Surrogate-model predictions

formula & functional & remark & work of separation [J/m^2] \\
\hline
cubic Ni3Ge(110)/cubic RuGe(100) interface & ML-r2SCAN+rVV10 & this method failed a lab check: work of separation & 3.96 \\
orthorhombic HfSi(110)/tetragonal CaZnF4(001) interface & ML-r2SCAN+rVV10 & this method failed a lab check: work of separation & 1.28 \\
Im-3m Cs(110) on Pbcn CaNb2O6(010) & ML-r2SCAN+rVV10 & this method failed a lab check: work of separation & 0.92 \\
Fm-3m CaS(100) on Fm-3m Na2Se(111) & ML-r2SCAN+rVV10 & - & 0.49 \\
cubic Li(100)/cubic Ta(100) interface & ML-r2SCAN+rVV10 & - & 1.84 \\
cubic MgTe2(100)/rhombohedral B(01-12) interface & ML-r2SCAN+rVV10 & - & 2.04 \\
cubic YbIn(110)/hexagonal La(0001) interface & ML-r2SCAN+rVV10 & - & 1.78 \\
hexagonal Hf2S(10-10)/hexagonal Ti(10-10) interface & ML-r2SCAN+rVV10 & - & 3.37 \\
P6422 TaSi2(0001) on P63/mmc YSF(0001) & ML-r2SCAN+rVV10 & this method failed a lab check: work of separation & 1.08 \\
tetragonal Mo5Si3(101)/monoclinic NbSb2(10-1) interface & ML-r2SCAN+rVV10 & - & 2.31 \\
cubic TmAu(100)/cubic Ta(100) interface & ML-r2SCAN+rVV10 & - & 3.5 \\
cubic NaBr(110)/orthorhombic BaPdS2(110) interface & ML-r2SCAN+rVV10 & - & 0.29 \\
orthorhombic Ir2Si(100)/orthorhombic Cu3Al(001) interface & ML-r2SCAN+rVV10 & - & 3.92 \\
orthorhombic Ag2SO4(001)/monoclinic SrBiO3(011) interface & ML-r2SCAN+rVV10 & - & 1.12 \\
P42/ncm AuI(001) on P-3m1 MgCl2(0001) & ML-r2SCAN+rVV10 & - & 0.17 \\
Nb(110) on Nb-ended NbB2(0001) (aluminium diboride structure) & ML-r2SCAN+rVV10 & this method has passed no lab check, and failed one on pairs that react & 5.19 \\
tetragonal CoSn2(101)/cubic SrO(100) interface & ML-r2SCAN+rVV10 & this method failed a lab check: work of separation & 0.57 \\
rhombohedral LaCuO3(11-20)/rhombohedral Ca2AsI(10-14) interface & ML-r2SCAN+rVV10 & this method failed a lab check: work of separation & 1.71 \\
monoclinic ZrSe3(001)/orthorhombic ZnSiN2(010) interface & ML-r2SCAN+rVV10 & - & 0.43 \\
cubic VIr3(100)/tetragonal NbP(001) interface & ML-r2SCAN+rVV10 & - & 5.27 \\
Cmcm BaPd(111) on P63/mmc Ti(0001) & ML-r2SCAN+rVV10 & - & 2.51 \\
Fd-3m ZnRh2O4(110) on Imma BaPbO3(001) & ML-r2SCAN+rVV10 & - & 2.74 \\
rhombohedral CuGaO2(01-12)/orthorhombic Sr2In2O5(100) interface & ML-r2SCAN+rVV10 & - & 1.44 \\
tetragonal CuAu(110)/monoclinic Cu6Sn5(110) interface & ML-r2SCAN+rVV10 & - & 2.16 \\